Machine-learning estimates, not calculations

## polar orthorhombic HfO2, Au_i diffusion, q=+1
estimated r2SCAN results
migration barrier: 1.2 eV